Output of a DFT surrogate (not first-principles results).

formula	space group	functional	result
monoclinic K2Rb3IO6	C2/m	ML-DFT (r2SCAN)	r2SCAN gap without the coupling 2.39 eV
Ca5Ag2N	Fmmm	ML-r2SCAN+rVV10	reflectance (633 nm) 47.4 %
tetragonal Zr3Cu2	I4/mmm	ML-DFT (r2SCAN)	elastic constant (C11) 172 GPa
monoclinic La4Ga2Sn5	C2/m	ML-DFT (r2SCAN)	unscreened plasma energy of free electrons 2.49 eV